Estimated by a model fitted to DFT

Crystal  Method  Work of separation [J/m²]
cubic Ir(100)/cubic ZrRu(100) junction  ML-predicted r²SCAN+rVV10  5.98
P4/mmm TiAl(001) on Pm-3m MgAu(110)  ML-predicted r²SCAN+rVV10  3.01